Surrogate-model predictions

alpha-quartz germanium dioxide, complex of an O vacancy and vanadium in an interstitial position by estimated HSE06 → E_bind (positive means attraction) for Fermi level at the host's own trapped hole's level -1.52 eV
fluorite calcium fluoride, Re_Ca-Cl_i associate by ML-estimated HSE06 → E_bind (positive means attraction) for neutral defects 3.5 eV
antiferrodistortive strontium titanate, Si_O-Na_i associate by estimated HSE06 → E_bind (positive means attraction) for (Si_O–Na_i)^- formed from Si_O^2- + Na_i^+ 0.14 eV
bixbyite indium oxide [Ia-3, No. 206], Mn_i-Ni_i associate by ML-predicted HSE06 → E_bind (positive means attraction) for (Mn_i–Ni_i)^3+ formed from Mn_i^+ + Ni_i^2+ -0.42 eV
InGaZnO4 [P2/m], Mg on Zn's site next to Sr on Zn's site, an ordered alloy by surrogate HSE06 → E_bind (positive means attraction) for (Mg_Zn–Sr_Zn)^2+ formed from Mg_Zn^0 + Sr_Zn^2+ 0.04 eV
alpha-alumina [R-3c, No. 167], I_O-Y_Al associate by ML-predicted HSE06 → E_bind (positive means attraction) for (I_O–Y_Al)^- formed from I_O^- + Y_Al^0 0.67 eV
hafnium oxide (HfO2) [Pca21, No. 29], Cd_Hf-F_i associate by ML-predicted HSE06 → E_bind (positive means attraction) for neutral defects 1.1 eV
monoclinic ZrO2 [P21/c], Ga on Zr's site next to interstitial Cu by estimated HSE06 → E_bind (positive means attraction) for (Ga_Zr–Cu_i)^0 formed from Ga_Zr^- + Cu_i^+ 0.83 eV
α-gallium nitride, P_N-Ti_Ga associate by ML-predicted HSE06 → E_bind (positive means attraction) for EF at midgap 0.08 eV
wurtzite BeO [P63mc], Cd on Be's site next to Re on Be's site by surrogate HSE06 → E_bind (positive means attraction) for (Cd_Be–Re_Be)^3+ formed from Cd_Be^0 + Re_Be^3+ -0.04 eV
MgO [Fm-3m], Cu on Mg's site next to interstitial C by ML-predicted HSE06 → E_bind (positive means attraction) for (Cu_Mg–C_i)^3- formed from Cu_Mg^- + C_i^2- 0.25 eV
wurtzite aluminum nitride [P63mc, No. 186], complex of substitutional Zn on the Al site and vanadium in an interstitial position by ML-predicted HSE06 → E_bind (positive means attraction) for (Zn_Al–vanadium_i)^+ formed from Zn_Al^- + vanadium_i^2+ 1.57 eV
alpha-SnO [P4/nmm], Mg on Sn's site next to Si on Sn's site by surrogate HSE06 → E_bind (positive means attraction) for (Mg_Sn–Si_Sn)^2- formed from Mg_Sn^2- + Si_Sn^0 0.07 eV
zinc-blende gallium phosphide, Nb_Ga-S_P associate by ML-HSE06 → E_bind (positive means attraction) for (Nb_Ga–S_P)^+ formed from Nb_Ga^0 + S_P^+ 0.41 eV
BN [F-43m], C on N's site next to Re on B's site by estimated HSE06 → E_bind (positive means attraction) for neutral defects 4.3 eV
diamond cubic Si [Fd-3m], C on Si's site next to Cl on Si's site by ML-predicted HSE06 → E_bind (positive means attraction) for EF at the CBM 1.3 eV
diamond-cubic Ge [Fd-3m], Te on Ge's site next to interstitial Co by ML-HSE06 → E_bind (positive means attraction) for neutral defects -0.12 eV
zinc-blende aluminum arsenide [F-43m, No. 216], Nb_Al-Cr_i associate by ML-estimated HSE06 → E_bind (positive means attraction) for (Nb_Al–Cr_i)^+ formed from Nb_Al^0 + Cr_i^+ 0.65 eV
4H-silicon carbide, Cl_C-Pd_Si associate by ML-estimated HSE06 → E_bind (positive means attraction) for EF at the VBM 0.96 eV
alpha-quartz SiO2 [P3221], C on Si's site next to Sc on Si's site by estimated HSE06 → E_bind (positive means attraction) for (C_Si–Sc_Si)^- formed from C_Si^0 + Sc_Si^- 0.73 eV
HZO (HfZrO4) [Pc, No. 7], Be_Zr-Ga_Hf associate, atomically ordered alloy by estimated HSE06 → E_bind (positive means attraction) for (Be_Zr–Ga_Hf)^+ formed from Be_Zr^+ + Ga_Hf^0 1.21 eV
wurtzite zinc oxide [P63mc, No. 186], Mn_Zn-Zn_i associate by ML-HSE06 → E_bind (positive means attraction) for neutral defects 1.11 eV
β-silicon nitride [P63/m, No. 176], Ta_Si-Y_Si associate by ML-predicted HSE06 → E_bind (positive means attraction) for EF at midgap 0.76 eV
β-gallium oxide [C2/m, No. 12], Cu_Ga-Zn_Ga associate by surrogate HSE06 → E_bind (positive means attraction) for (Cu_Ga–Zn_Ga)^0 formed from Cu_Ga^0 + Zn_Ga^0 0.55 eV